ML-r2SCAN predicts that the (211) surface of Ta3Hg2N [P4132] has a specific surface energy of 1.64 J/m^2.

ML-r2SCAN gives a Sr4AuGa(001) slab [P4/mmm, #123] a specific surface energy of 0.48 J/m^2.

ML-r2SCAN gives an In3Ga2Cu4Ni15Se9(001) slab [P4/mmm, #123] a specific surface energy of 0.17 J/m^2.

ML-r2SCAN gives a Pr2AsN3(103) slab [Immm, #71] a specific surface energy of 0.73 J/m^2.